Surrogate-model predictions

| formula | functional | work of separation [J m⁻²] |
|---|---|---|
| Pd$_4$Se (110) on top of PtSi (100) | estimated r²SCAN+rVV10 | 3.95 |